Estimates, from a fitted model

Columns: ML-estimated electronic dielectric constant; ML-estimated formation enthalpy per atom [eV/atom]; ML-estimated thermal conductivity [W/(m K)]; ML-estimated bandgap [electronvolts]; ML-estimated Vickers hardness [GPa]
PrTaO4 | 4.6, -3.52, 2.5, 4.4, 6.8
Cu2ZnSnS0.5Se3.5 | 9, -0.49, 2.3, 1.1, 2.55
Hf6InN9 | 7.8, -1.61, 5.7, 2.0, 20.7
Fe2.63Al0.2208Cr0.0092O4 | 5.9, -1.84, 8.0, 2.2, 8.6
CsDy2Cl7 | 3.0, -2.58, 0.71, 6.3, 0.91
EuBe2P2 | 10, -0.91, 9, 1.0, 7.3
HgB2S4 | 5.8, -0.42, 2.2, 2.9, 3.03
La2MnMgO6 | 4.9, -3.19, 3.4, 2.3, 9.0
Sm0.2Sb0.8F3 | 2.5, -2.76, 0.72, 5.2, 1.85
AlS | 5.9, -1.22, 12, 2.6, 2.46
cubic Pr2Ti2O7 (space group Fd-3m, cubic) | 5.1, -3.62, 1.9, 3.4, 10.2
VCu2SiPO9 | 3.3, -2.14, 2.7, 2.7, 6.7
LaTi3I3N4 | 7.9, -1.48, 2.9, 1.1, 4.39
Yb2Mo4Co2O9 | 7.7, -2.09, 3.9, 0.9, 8.1
ScAgS2 | 7.5, -1.43, 1.4, 2.1, 1.93
NaCa3SnH3 | 7.9, -0.57, 1.7, 1.3, 2.17
Tl0.96Rb0.04Sb4F13 | 2.7, -2.34, 0.70, 4.9, 1.46
NdFe2ClO4 | 4.8, -2.32, 4.4, 1.8, 4.97
PInSeS3 | 5.6, -0.49, 1.6, 2.9, 2.32
CsClO2 | 2.6, -0.85, 1.2, 3.5, 0.87
tetragonal Cs3FeO8 (space group I-42m, tetragonal) | 3.0, -1.12, 1.1, 2.1, 1.73
YInSF4 | 3.1, -3.15, 1.8, 3.9, 3.51
Hf0.5Y0.5O1.9 | 4.0, -3.86, 2.2, 5.0, 12.8
triclinic Gd5As11O24 (space group P1, triclinic) | 4.0, -2.18, 2.1, 3.7, 3.57
BiOBr0.4I0.6 | 7.1, -1.08, 0.9, 1.8, 1.39
CdAs2O4 | 3.9, -1.39, 1.8, 3.7, 2.68
Ba2Fe12Ni2S22 | 10, -0.75, 2.1, 0.44, 3.22
PdBr | 7.5, -0.36, 8, 1.3, 0.92
CsNiCl0.6F2.4 | 2.3, -2.38, 1.5, 4.4, 1.83
LaSn4P12 | 14, -0.30, 4.3, 0.9, 4.14